Values estimated by a neural network for materials that may not exist (not calculations)

| Crystal | Symmetry | Case | Theory | Result |
|---|---|---|---|---|
| RuHf | No. 221 | (1 1 0) surface | an ML model of the study of adsorption in HSE06+D4 (starting from r2SCAN's structures) | adsorption energy of OH by HSE06+D4 -2.08 eV |
| Pd4Ni14InZn7 | No. 11 | (0 1 3) surface | ML-RPBE | adsorption energy of O by RPBE 0.15 eV |
| Sc2NbNi9 | P4/mmm | (001) surface | ML-RPBE | adsorption energy of H by RPBE -0.71 eV |
| ZrHf2Ce2N2O7 | No. 4 | (1 0 -2) surface | ML-RPBE | adsorption energy of O by RPBE 1.46 eV |
| BiIn6Mg5 | No. 71 | (0 0 1) surface | an ML model of the study of adsorption in HSE06 (starting from r2SCAN's structures) | adsorption energy of H by HSE06 0.20 eV |
| Sn4Au | No. 139 | (0 0 1) surface | ML-RPBE | adsorption energy of H by RPBE 0.51 eV |
| Nb2Ta3Zn2N4 | No. 166 | (0001) surface | ML-r2SCAN meta-GGA | adsorption energy of H2O by r2SCAN -0.57 eV |
| Ir2Lu3 | P-3m1 | (0001) surface | ML-RPBE | adsorption energy of CO by RPBE -1.80 eV |